RbCr3S3 [P63/m], Rb and Cr on each other's sites, charge: 0
functional: ML-r2SCAN meta-GGA
ΔE for site exchange of a nearby atom pair: 4.7 eV

LaSc3O6 [Ia-3], La and Sc on each other's sites, charge: 0
functional: ML-r2SCAN meta-GGA
ΔE for site exchange of a nearby atom pair: 0.4 eV